Provenance: each value below was estimated by a machine-learned model emulating the named method, and none was calculated or measured. Some random noise has been added.

For the Y5Ge3/Ge(111) heterointerface hosting one Si atom in place of a host Ge atom (remark: an idealized interface), the ML-predicted r2SCAN segregation energy (negative when the best interface site is more stable than a site inside the semiconductor) is -0.13 eV.
The ML-predicted HSE06 prediction for the interstitial-to-cluster binding energy of the dopant-decorated vacancy S3V in germanium after capturing an interstitial F atom (remark: all defects neutral) is 2.0 eV.
For an interface between amorphous Tm0.7Al0.3O0.91N0.39 and SiGe3(001) containing an interstitial F atom (remark: an idealized interface; a learned potential made the glass), we find the ML-predicted r2SCAN segregation energy (best interface site versus semiconductor bulk, negative values favour pile-up) to be -1.80 eV.
The ML-predicted r2SCAN prediction for the segregation energy (best interface site versus semiconductor bulk, negative values favour pile-up) of an extra Mo atom between lattice sites at the interface between Sb (arsenic type) and Si(001) (remark: an idealized interface) is -0.8 eV.
If ML-predicted HSE06 is used for one O atom in place of a host Ge atom next to the Nb_i defect in SiGe, ordered as zinc blende (the real alloy is random), the resulting pair stabilization energy (energy saved by combining two neutral defects into a neutral complex) is about 2.4 eV.
If you need the separation energy per unit area (after relaxation, impurity kept on the side that minimizes the energy) for an interface holding F impurities at 3.7e14 cm⁻² between Rh(111) and SiO2(101) (α-cristobalite structure) (remark: this method failed a lab check: a work of adhesion's change between two substrates), ML-predicted r2SCAN+rVV10 gives 0.9 J/m2.
What does ML-predicted HSE06 give for the pair binding energy of As on the Si sublattice and an extra C atom between lattice sites in adjacent positions in the SiGe lattice (remark: all defects neutral)? about 1.33 eV.
When the Zr interstitial held at a single Sb4V defect in silicon is treated with ML-predicted HSE06, the trap binding energy (last interstitial only, all species neutral, positive if trapped) is about 1.5 eV.
Based on ML-predicted HSE06, the neutral-state binding energy for the Y-on-Ge substitution as a nearest neighbour of one Fe atom in an interstitial position in SiGe, ordered as zinc blende (the real alloy is random) is estimated at 2.3 eV.
[ML-predicted r2SCAN+rVV10] The relaxed work of separation for the Ta(110)/TiAl-ended antiperovskite-type Ti3AlN(001) interface with 8.9e14 O atoms per square centimetre (remark: this method has passed no lab check, and failed one on pairs that react) is 2.2 J/m².
Going by ML-predicted r2SCAN+rVV10, the work of separation after relaxation for the Cd(0001)/HfC(001) (rock salt structure) interface after the addition of an amount of N equivalent to 0.20 ML (remark: this method has passed no lab check, and failed one on pairs that react) should be 1.2 J/m2.
Note on the Pd(111)-on-C-ended WC(0001) (tungsten carbide structure) interface carrying 0.85 ML of Al (remark: not checked against measurements): relaxed adhesion energy (work per area to split the interface, minimized over which surface keeps the impurity) with ML-predicted r2SCAN is about 4.8 J/m².
As for a single Li interstitial held at the dopant-decorated vacancy Ge2V in Si (Fd-3m), the sequential binding energy (energy with which the preformed neutral cluster holds one further neutral interstitial) with ML-predicted HSE06 comes out at 1.63 eV.
What does ML-predicted r2SCAN+rVV10 give for the relaxed film-substrate work of separation of PtCoO2(11-20) (delafossite structure) coated with Pt(001), with a sheet density of 1.2e15 Si atoms per cm² at the boundary (remark: this method has passed no lab check, and failed one on pairs that react)? 2.9 J/m².
